O8SiSn3 (P2/c) | ML-r²SCAN | static dielectric constant 13.3